formula, space group, case, method, remark, result
"AlP0.125As0.875–Si0.125Ge0.75Sn0.125 heterointerface, (001) orientation, at the in-plane lattice constant of InP", -, -, ML-HSE06 + SOC, this method failed a lab check, Ev(AlAs0.875P0.125) - Ev(Si0.125Ge0.75Sn0.125) -1.08 eV
BaSbO2Cl, "Cmcm, No. 63", substitutional tellurium impurity at the antimony site, ML-r2SCAN with HSE06 band edges, further charges may be stable, (+/0) donor level above the valence band 2.70 eV
Ta3NdO9, "C2/m, No. 12", 300 K, ML-r2SCAN meta-GGA, -, lattice contribution to thermal conductivity in the isotopically pure limit 5.1 W m⁻¹ K⁻¹
"Ge–Te–Se glass (7 at.% Ge, 47 at.% Te and 46 at.% Se)", -, -, ML-r2SCAN+rVV10, a learned potential made the glass, ρ 5.05 g/cm^3
GeCH3PO3·H2O, "P21, No. 4", -, ML-r2SCAN+rVV10, without LO-TO splitting, highest optical phonon frequency at Γ 3349 cm-1
Cu5O12P2, "P-1, No. 2", -, "an ML model of a calculation of effective masses (r2SCAN on HSE06's structure, without spin-orbit coupling)", -, average effective mass of holes 6.4 mₑ
"monoclinic ScTaO4(110) deposited on cubic SiGe(110), coincidence cell 2", -, -, ML-r2SCAN+rVV10 with HSE06 band edges, -, Ev(ScTaO4) - Ev(SiGe) -4.47 eV
Sn2Fe2Mg (001), "I4/mmm, No. 139", -, "ML-BEEF-vdW, on RPBE's structures", -, BEEF-vdW hydrogen adsorption energy E_ads 0.15 eV
"Hf-Si-Al-Zr-O-N glass (cation ratio Hf:Si:Al:Zr = 55:20:14:11, N/(N+O) = 0.1)", -, -, ML-r2SCAN+rVV10, a learned potential made the glass, formation energy E_f -3.27 eV atom⁻¹
MnSrSi2O6, "C2/c, No. 15", -, ML-r2SCAN+U, -, effective hole mass 12.0 mₑ
Co3Al on top of a-SiO2, -, -, ML-r2SCAN meta-GGA, a learned potential made the glass; this method failed a lab check, metal gate effective work function 4.11 eV
YIr2 on AlSb(001), -, -, ML-r2SCAN meta-GGA, -, interfacial energy σ 0.48 J m-2
Tb2MgS4, I-42d, "interstitial H, in the growth that favours it most", ML-r2SCAN+rVV10 with HSE06 band edges, further charges may be stable, midgap formation energy 1.59 eV
P-31m Ta2N(10-10) on Pmc21 AlGaN2(010) [wurtzite (10-10)], -, -, ML-r2SCAN+rVV10 with HSE06 band edges, this method failed a lab check, ΦBn 1.78 eV
Au3Ba3Ge2, "Cmcm, No. 63", -, ML-r2SCAN meta-GGA, -, predicted E_gap 0.00 eV
amorphous Sb12Li21S67, -, -, ML-r2SCAN with HSE06's shift, a learned potential made the glass; this method failed a lab check, predicted Tauc optical gap 2.13 eV
GaIrFeHf, "F-43m, No. 216", -, ML-r2SCAN meta-GGA, without LO-TO splitting, highest optical phonon frequency at Γ 221 cm-1
W6Ni12VMn2Ta3, "Cmmm, No. 65", -, ML-r2SCAN meta-GGA, -, heat of formation -0.11 eV atom⁻¹
cubic PoO2(111) with a cubic CoGa(110) overlayer, -, -, ML-r2SCAN+rVV10 with HSE06 band edges, this method failed a lab check, ΦBn -0.17 eV
"LaAlO3–LaSc0.25Al0.75O3 heterointerface, (001) orientation, at the in-plane lattice constant of PbTiO3", -, -, an ML model of a dielectric-dependent hybrid + SOC, this method failed a lab check, Ec(LaAl0.75Sc0.25O3) - Ec(LaAlO3) 0.45 eV
GaPdMg (0001), "P63/mmc, No. 194", -, ML-r2SCAN meta-GGA, -, E_vac − EF 3.34 eV
BiTa3O9, P21/m, (201) surface, ML-r2SCAN meta-GGA, -, specific surface energy 0.87 J m-2
"NaTaO3–CaSnO3 heterointerface, (001) orientation, at the in-plane lattice constant of SrTiO3", -, -, an ML model of a dielectric-dependent hybrid + SOC, this method failed a lab check, Ec(CaSnO3) - Ec(NaTaO3) 0.34 eV
rhombohedral CuRhO2(01-12) deposited on hexagonal MoSe2(0001), -, -, ML-r2SCAN+rVV10 with HSE06 band edges, -, Ev(CuRhO2) - Ev(MoSe2) -0.24 eV